All values below are estimates from a machine-learned model of what the named method would give, not calculations or measurements. Some random noise has been added.

The surrogate HSE06 result for the complex binding energy (sum of the two neutral formation energies minus that of the neutral pair) of the 1NN complex of a substitutional Mo atom with substitutional Co on the Si site in silicon is 1.3 eV.
For reference, the surrogate HSE06 binding energy (neutral pair relative to its separate neutral parts, positive if bound) for a single O atom replacing Si in the first coordination shell of the Na-on-Si substitution in SiGe, ordered as zinc blende (the real alloy is random) is about 2.6 eV.
The defect-pair binding energy for the first-neighbour pair formed by the Hf_i defect and an extra Co atom between lattice sites in Si (Fd-3m) (remark: all defects neutral), according to surrogate HSE06, is 1.5 eV.
In surrogate HSE06, the interstitial trapping energy (energy before capture minus energy after, neutral charge states throughout) associated with one Ru atom in an interstitial position held at a vacant site bordered by four Ga in substitutional positions in Ge is about 2.47 eV.
[surrogate HSE06] The defect binding energy (pair and separate parts all uncharged, positive means bound) for the first-neighbour pair formed by Sc on a host lattice site and the Ag interstitial in silicon is 3.31 eV.
For Si containing substitutional Zr on the Si site and the Ag interstitial as nearest neighbours (remark: all defects neutral), the defect-pair binding energy expected from surrogate HSE06 is about 2.22 eV.
According to surrogate HSE06, the pairwise binding energy for the H_i defect and substitutional Cr on the Si site in adjacent positions in the SiGe (F-43m) lattice (remark: all defects neutral) equals about 2.0 eV.
